Predictions of a model fitted to DFT for known or invented materials (not first-principles results):

Task: estimate the ML-DFT (r2SCAN) result for the Ag_Cr + Cr_Ag antisite pair in AgCrPuO₆ (#163) (charge: 0).
Answer: ΔE for site exchange of a nearby atom pair 1.2 eV

Task: estimate the ML-DFT (r2SCAN) result for the Y_Sc + Sc_Y antisite pair in YScSe₃ (#63) (charge: 0).
Answer: ΔE for site exchange of a nearby atom pair 0.6 eV

Task: estimate the ML-DFT (r2SCAN) result for Te and Mg on each other's sites in Mg5TeSe4 (I-4m2) (charge: 0).
Answer: ΔE for site exchange of a nearby atom pair 5.6 eV

Q: What does ML-r²SCAN+rVV10 give for the W_C + C_W antisite pair in CW₂O₈ (#164) (charge: 0)?
A: The ΔE for site exchange of a nearby atom pair is 2.8 eV.

Task: estimate the ML-DFT (r2SCAN) result for the Fe_Li + Li_Fe antisite pair in Li₃FeN₂ (#72) (charge: 0).
Answer: ΔE for site exchange of a nearby atom pair 1.4 eV

Task: estimate the ML-DFT (r2SCAN) result for the B_Si + Si_B antisite pair in Ir₅SiB₂ (#140) (charge: 0).
Answer: ΔE for site exchange of a nearby atom pair 1.3 eV

Task: estimate the ML-DFT (r2SCAN) result for Fe and Ho on each other's sites in HoFeB (P4/nmm) (charge: 0).
Answer: ΔE for site exchange of a nearby atom pair 4.8 eV

Q: What does ML-DFT (r2SCAN) give for Au and Lu on each other's sites in Lu2Au (Cmce) (charge: 0)?
A: The ΔE for site exchange of a nearby atom pair is 2.5 eV.

Q: What does ML-DFT (r2SCAN) give for Si and Sn on each other's sites in Sc2Co5SnSi2 (P4/mbm) (charge: 0)?
A: The ΔE for site exchange of a nearby atom pair is 0.9 eV.

Task: estimate the ML-DFT (r2SCAN) result for the Al_Ti + Ti_Al antisite pair in H-phase Ti₂AlN (charge: 0).
Answer: ΔE for site exchange of a nearby atom pair 2.8 eV

Q: What does ML-DFT (r2SCAN) give for the Al_C + C_Al antisite pair in CAlN₂ (#122) (charge: 0)?
A: The ΔE for site exchange of a nearby atom pair is 3.2 eV.

Q: What does ML-DFT (r2SCAN) give for the Lu_Cl + Cl_Lu antisite pair in Lu₂OCl₄ (#52) (charge: 0)?
A: The ΔE for site exchange of a nearby atom pair is 7.7 eV.

Q: What does ML-DFT (r2SCAN) give for Pd and La on each other's sites in La3Y2Pd2 (C2/m) (charge: 0)?
A: The ΔE for site exchange of a nearby atom pair is 2.0 eV.

Task: estimate the ML-r²SCAN+rVV10 result for the Te_Hf + Hf_Te antisite pair in Hf₃Te (#129) (charge: 0).
Answer: ΔE for site exchange of a nearby atom pair 2.5 eV

Task: estimate the ML-r²SCAN+rVV10 result for the La_S + S_La antisite pair in Cs₂LaS₂ (#166) (charge: 0).
Answer: ΔE for site exchange of a nearby atom pair 5.3 eV

Task: estimate the ML-DFT (r2SCAN) result for the Bi–V antisite pair in Bi₄V₂O₁₁ (#2) (charge: 0).
Answer: ΔE for site exchange of a nearby atom pair 2.1 eV